A fitted model's guesses for real and hypothetical materials (not simulated directly)

## In3Al5O12 (Ia-3d), neutral O vacancy, O-rich
ML-DFT-r2SCAN results
E_f: 5.59 eV

## orthorhombic lead scandium zirconium oxide PbSc2ZrO7 (Ama2), neutral O-site vacancy, at the O-rich extreme
ML-DFT-r2SCAN results
E_f: 1.74 eV

## ZrTaO2 (P63/mmc), neutral O vacancy, O-rich
ML-DFT-r2SCAN results
E_f: 5.45 eV

## monoclinic yttrium iridate (P21), neutral O-site vacancy, at the O-rich extreme
ML-DFT-r2SCAN results
E_f: 3.20 eV